Learned estimates of DFT results for known or invented materials:

At the ML-r2SCAN+rVV10 with HSE06 band edges level, Ti(0001)/ML Bi2Te3 (remark: this method failed a lab check) shows an Ec − EF at the interface of -0.61 eV.
At the ML-r2SCAN+rVV10 with HSE06 band edges level, monolayer GeSe on Ca2N (remark: this method failed a lab check) shows an Ec − EF at the interface of 0.83 eV.
According to ML-r2SCAN+rVV10 with HSE06 band edges, In(001)/ML BiOCl (remark: this method failed a lab check) has an Ec − EF at the interface of -0.29 eV.
According to ML-r2SCAN+rVV10 with HSE06 band edges, TiTe2/ML WSSe (Se side down) (remark: this method failed a lab check) has an Ec − EF at the interface of 1.63 eV.
At the ML-r2SCAN+rVV10 with HSE06 band edges level, NiSi2(111)/ML antimonene (remark: this method failed a lab check) shows an Ec − EF at the interface of 0.89 eV.
According to ML-r2SCAN+rVV10 with HSE06 band edges, Os(0001)/ML arsenene (remark: this method failed a lab check) has an Ec − EF at the interface of 0.86 eV.
At the ML-r2SCAN+rVV10 with HSE06 band edges level, Ru(11-20)/ML arsenene (remark: this method failed a lab check) shows an Ec − EF at the interface of 1.05 eV.
At the ML-r2SCAN+rVV10 with HSE06 band edges level, Rh(111)/ML GaTe (remark: this method failed a lab check) shows an Ec − EF at the interface of 0.87 eV.
At the ML-r2SCAN+rVV10 with HSE06 band edges level, VS2/ML ZrS3 (remark: this method failed a lab check) shows an Ec − EF at the interface of 0.95 eV.
At the ML-r2SCAN+rVV10 with HSE06 band edges level, monolayer WSe2 on IrO2(110) (remark: this method failed a lab check) shows an Ec − EF at the interface of 1.75 eV.
According to ML-r2SCAN+rVV10 with HSE06 band edges, monolayer HfSe2 on VTe2 (remark: this method failed a lab check) has an Ec − EF at the interface of 0.27 eV.
At the ML-r2SCAN+rVV10 with HSE06 band edges level, monolayer MoSSe (S side down) on Al(100) (remark: this method failed a lab check) shows an Ec − EF at the interface of 0.39 eV.
According to ML-r2SCAN+rVV10 with HSE06 band edges, Ta(110)/ML WSi2N4 (remark: this method failed a lab check) has an Ec − EF at the interface of 1.29 eV.
At the ML-r2SCAN+rVV10 with HSE06 band edges level, Cu(111)/ML ZrS2 (remark: this method failed a lab check) shows an Ec − EF at the interface of 0.33 eV.
At the ML-r2SCAN+rVV10 with HSE06 band edges level, Fe(110)/ML PdS2 (remark: this method failed a lab check) shows an Ec − EF at the interface of 0.92 eV.
According to ML-r2SCAN+rVV10 with HSE06 band edges, monolayer WS2 on Cu(111) (remark: this method failed a lab check) has an Ec − EF at the interface of 0.56 eV.
According to ML-r2SCAN+rVV10 with HSE06 band edges, Rh(110)/ML InSe (remark: this method failed a lab check) has an Ec − EF at the interface of 0.70 eV.
At the ML-r2SCAN+rVV10 with HSE06 band edges level, As(01-12)/ML GeS (remark: this method failed a lab check) shows an Ec − EF at the interface of 1.30 eV.
According to ML-r2SCAN+rVV10 with HSE06 band edges, monolayer PdS2 on ZrC(100) (remark: this method failed a lab check) has an Ec − EF at the interface of 0.53 eV.
According to ML-r2SCAN+rVV10 with HSE06 band edges, Pd(111)/ML GaS (remark: this method failed a lab check) has an Ec − EF at the interface of 1.16 eV.
At the ML-r2SCAN+rVV10 with HSE06 band edges level, W(110)/ML GaTe (remark: this method failed a lab check) shows an Ec − EF at the interface of 0.71 eV.
At the ML-r2SCAN+rVV10 with HSE06 band edges level, Co(0001)/ML WSSe (Se side down) (remark: this method failed a lab check) shows an Ec − EF at the interface of 0.87 eV.
At the ML-r2SCAN+rVV10 with HSE06 band edges level, Au(100)/ML BiOBr (remark: this method failed a lab check) shows an Ec − EF at the interface of -0.20 eV.
According to ML-r2SCAN+rVV10 with HSE06 band edges, Ga(010)/ML BiOI (remark: this method failed a lab check) has an Ec − EF at the interface of -0.36 eV.
According to ML-r2SCAN+rVV10 with HSE06 band edges, RhTe2/ML PdS2 (remark: this method failed a lab check) has an Ec − EF at the interface of 0.96 eV.
At the ML-r2SCAN+rVV10 with HSE06 band edges level, RhTe2/ML GaTe (remark: this method failed a lab check) shows an Ec − EF at the interface of 1.07 eV.
At the ML-r2SCAN+rVV10 with HSE06 band edges level, monolayer PtSe2 on Cd(10-10) (remark: this method failed a lab check) shows an Ec − EF at the interface of 0.68 eV.
According to ML-r2SCAN+rVV10 with HSE06 band edges, VS2/ML ZrS2 (remark: this method failed a lab check) has an Ec − EF at the interface of 0.59 eV.
At the ML-r2SCAN+rVV10 with HSE06 band edges level, Co(0001)/ML GaS (remark: this method failed a lab check) shows an Ec − EF at the interface of 0.64 eV.
At the ML-r2SCAN+rVV10 with HSE06 band edges level, Ga(010)/ML ZrS2 (remark: this method failed a lab check) shows an Ec − EF at the interface of 0.37 eV.
According to ML-r2SCAN+rVV10 with HSE06 band edges, W(111)/ML ZrNCl (remark: this method failed a lab check) has an Ec − EF at the interface of -0.07 eV.
According to ML-r2SCAN+rVV10 with HSE06 band edges, Ru(10-11)/ML arsenene (remark: this method failed a lab check) has an Ec − EF at the interface of 0.92 eV.